Surrogate-model predictions

ML-estimated r²SCAN+rVV10 predicts that the cubic strontium oxide (100)/triclinic HZO (001) [baddeleyite (001)] interface has a work of separation per unit area of 1.59 J/m².